Properties predicted by machine learning for possibly hypothetical materials

[ML-r²SCAN with HSE06 band edges] Ba2GeTe2S2 in P21/m, Al on S's site, in the growth that favours it most (remark: further charges may be stable): midgap formation energy = 3.25 eV
[an ML model of the study of a defect (r²SCAN, against HSE06's band edges)] CuMn2AlSe4 in I-42m, interstitial H (remark: further charges may be stable): defect formation energy at mid-gap under the most favorable growth conditions = 1.76 eV